triclinic KSr₂Ta₂WN₇ in P1̄ | ML-r2SCAN | modulus of elasticity 82 GPa